Estimated by a model fitted to DFT

Compound	Symmetry	Case	Functional	Migration barrier [eV]
titanium dioxide	I41/amd, No. 141	As diffusing interstitially, anatase, charge state +1	ML-predicted r2SCAN	1.29